Surrogate-model predictions

ML-estimated r2SCAN+rVV10 predicts that Fm-3m Al(110) on Pm-3m HoHg(110) has a work of separation of 2.07 J/m².
ML-estimated r2SCAN+rVV10 gives a PaAs<sub>2</sub>(001)/hexagonal NbN(10-10) stack a work of separation of 1.87 J/m².
ML-estimated r2SCAN+rVV10 predicts that a PtO<sub>2</sub>(100)/K<sub>2</sub>PdCl<sub>6</sub>(111) stack has a work of separation of 0.59 J/m².
ML-estimated r2SCAN+rVV10 predicts that a Cr(111)/DyH<sub>2</sub>(110) stack has a work of separation of 2.19 J/m².
ML-estimated r2SCAN+rVV10 gives a NbGe<sub>2</sub>(10-10)/Cr<sub>3</sub>C(010) stack a work of separation of 4.53 J/m².
ML-estimated r2SCAN+rVV10 gives Im-3m Ta(110) on Pnma LaInO3(001) (remark: this method failed a lab check: work of separation) a work of separation of 3.72 J/m².
ML-estimated r2SCAN+rVV10 predicts that a body-centered cubic W(111)/TiSi<sub>2</sub>(021) (Cmcm) stack has a work of separation of 4.69 J/m².
ML-estimated r2SCAN+rVV10 predicts that a Bi<sub>4</sub>Se<sub>3</sub>(0001)/hexagonal MoS<sub>2</sub>(0001) stack (remark: this method failed a lab check: work of separation) has a work of separation of 0.32 J/m².
ML-estimated r2SCAN+rVV10 gives Pm-3m LaCd(110) on I-4 Zr3Te(110) a work of separation of 2.47 J/m².
ML-estimated r2SCAN+rVV10 predicts that a ScPd<sub>3</sub>(100)/AlInN<sub>2</sub>(100) [wurtzite (11-20)] stack (remark: this method failed a lab check: work of separation) has a work of separation of 3.67 J/m².
ML-estimated r2SCAN+rVV10 gives a Ge(100)/CoAl<sub>2</sub>O<sub>4</sub>(100) stack a work of separation of 1.66 J/m².
ML-estimated r2SCAN+rVV10 gives MoN(0001) (δ-MoN structure) covered by Sr(111) (remark: this method has passed no lab check, and failed one on pairs that react) a work of separation of 2.76 J/m².
ML-estimated r2SCAN+rVV10 gives a KO(110)/PtP<sub>2</sub>(110) stack a work of separation of 0.9 J/m².
ML-estimated r2SCAN+rVV10 predicts that a MgPd(111)/ScAl<sub>3</sub>(111) stack has a work of separation of 2.88 J/m².
ML-estimated r2SCAN+rVV10 gives a MgBe<sub>2</sub>N<sub>2</sub>(0001)/PbO(100) stack a work of separation of 0.35 J/m².
ML-estimated r2SCAN+rVV10 gives P63/mmc K3Bi(0001) on P6322 CaTa4O11(11-20) a work of separation of 1.22 J/m².